Estimates for ideal, clean interfaces

Ba(110) on YPO4(100) (zircon structure) / estimated r²SCAN+rVV10 (remark: this method failed a lab check: a work of adhesion's change between two substrates) / work of interfacial separation per unit area 0.94 J/m^2
Fddd TiGe2(010) on C2/m Ga4GeO8(20-1) / estimated r²SCAN+rVV10 (remark: this method failed a lab check: work of separation) / interface separation energy 0.74 J/m^2
BP(100) [F-43m] with a CuS(0001) [P6₃/mmc] overlayer / estimated r²SCAN+rVV10 (remark: this method failed a lab check: work of separation) / interface separation energy 2.21 J/m^2
Rb₂S(110) [Fm-3m] with a Ga₂AsP(100) [P-4m2] [zincblende (110)] overlayer / estimated r²SCAN+rVV10 / interface separation energy 0.75 J/m^2